Output of a DFT surrogate:

ML-r2SCAN run on BiNi₃Lu₅As₃O₅ [Amm2, #38] finished: formation energy = -2.28 eV per atom
ML-BEEF-vdW, on RPBE's structures run on Dy2PtSi3 [Cmmm], (110) surface finished: ΔE_CO* (BEEF-vdW) = -1.12 eV
ML-r²SCAN+rVV10 with HSE06 band edges run on Mo (110)/1L SnS contact (remark: this method failed a lab check) finished: electron barrier height = 0.88 eV
ML-r2SCAN run on GaVMn₃TiN₃ [P6₃mc, #186] finished: predicted VBM–CBM gap = 0.00 eV